# Approximate values from a learned model for materials that may not exist (not simulated directly)

[ML-r²SCAN with HSE06 band edges] tetragonal barium molybdate (BaMoO4) (I4_1/a), substitutional carbon impurity at the oxygen site (remark: further charges may be stable): (0/-1) acceptor level above the valence band = 3.97 eV
[ML-r²SCAN with HSE06 band edges] monoclinic ordered In1.75Ga0.25O3 (C2/c), substitutional nitrogen impurity at the oxygen site (remark: further charges may be stable): (0/-1) acceptor level above the valence band = 1.82 eV